Provenance: each value below was estimated by a machine-learned model emulating the named method, and none was calculated or measured. Some random noise has been added.

We report the ML-r2SCAN+rVV10 relaxed work of separation (cost per unit area of detaching the film, with the impurity on the more favourable face) for Au(111) in contact with orthorhombic perovskite-structured LaGaO<sub>3</sub>(010) across an interface containing 5.0 atoms/nm² of H (remark: this method failed a lab check: a work of adhesion's change between two substrates) as about 0.4 J/m^2.
The Eb (neutral pair from neutral constituents, energy released on pairing) that ML-DFT-HSE06 assigns to interstitial Pd next to interstitial Ru in zinc-blende ZnS (F-43m) is 1.7 eV.
The entry for the Te2V cluster in α-Ge with interstitial N attached (remark: all defects neutral) records the ML-DFT-HSE06 interstitial-to-cluster binding energy as 1.9 eV.
Next is the Pt_Si–Re_Si center in diamond cubic elemental silicon, where ML-DFT-HSE06 puts the pairing energy for neutral pair from neutral constituents (> 0 is attractive) at 0.56 eV.
Here the binding energy (positive if they attract) (between neutral defects) for Pt on Mo's site next to interstitial F in 2H-MoS2 (P63/mmc) is given by ML-DFT-HSE06 as 1.0 eV.
[ML-DFT-HSE06] The binding energy (positive if they attract) (between neutral defects) for Bi on Ti's site next to P on O's site in anatase TiO2 (I41/amd) is about 2.21 eV.
The ML-DFT-r2SCAN value of the segregation energy (minimum dopant energy over interface sites minus its energy within the semiconductor) for the C_i defect at the interface of a-TaYO<sub>4</sub> on Si(001) (remark: an idealized interface; a learned potential made the glass) is -1.2 eV.
ML-DFT-HSE06 puts the binding energy of the complex (energy cost of separating the pair) for neutral defects for interstitial Fe next to interstitial Hf in diamond cubic Si (Fd-3m) at 1.28 eV.
The ML-DFT-r2SCAN data give the relaxed separation work for ζ-Fe2N-structured Mo<sub>2</sub>C(111) covered first with 5.1 Cl atoms per square nanometre and then with Ag(001) (remark: not checked against measurements) as 0.15 J/m^2.
Question: For Pb(111) in contact with X1 oxyorthosilicate-structured La<sub>2</sub>SiO<sub>5</sub>(100) across an interface containing an amount of C equivalent to 0.30 ML (remark: not checked against measurements), what is the work of separation (relaxed separated slabs minus the joined interface, per unit area, with the impurity on its preferred side) in ML-DFT-r2SCAN? Answer: about 0.38 J/m^2.
ML-r2SCAN+rVV10 puts the work of separation after relaxation for an interface holding a sheet density of 9.4e14 C atoms per cm² between TiN(001) and rock salt-structured MgO(110) (remark: this method failed a lab check: a work of adhesion's change between two substrates) at 1.3 J/m^2.
Q: What is the ML-DFT-HSE06 pairing energy (neutral pair from neutral constituents, positive if bound) for the (Niᵢ + Bi(Si)) complex in zinc-blende SiGe (F4̄3m, #216, an ordered alloy)? A: 0.47 eV.
Density functional theory with ML-DFT-HSE06 puts the neutral-interstitial binding energy for an interstitial vanadium atom held at a vacant site bordered by two Sn in substitutional positions in diamond-cubic Ge (Fd-3m) at 2.6 eV.
Method: ML-DFT-HSE06; property: total binding energy (energy released on assembling the neutral cluster from isolated neutral defects); structure: the vacancy-centred P2Se2V cluster in α-Ge; value: about 7.3 eV.
The ML-DFT-HSE06 result for the pairing energy (energy cost of separating the pair) for neutral defects of the complex formed by a sodium dopant on a calcium site and an interstitial ruthenium atom (Na_Ca–Ru_i) in cubic calcium fluoride is 7.58 eV.
The bulk-to-interface segregation energy that ML-DFT-r2SCAN assigns to Cl at an interstitial site at the buried interface of BaGe<sub>6</sub> (relaxed from COD 4341768)-covered Si(110) (remark: an idealized interface) is -5.0 eV.
The entry for Nb on Cu's site next to Re on Cu's site in Cu2O (Pn-3m) records the ML-DFT-HSE06 association energy (neutral defects, > 0 is attractive) as 3.18 eV.
